# Predictions of a model fitted to DFT

Ni7Cu2 (space group P-3m1) by ML-r2SCAN → predicted band gap 0.0 eV
RbTa8C4Te8 (space group P3m1), (0001) face by ML-BEEF-vdW, on RPBE's structures → O adsorption energy (BEEF-vdW) 1.8 eV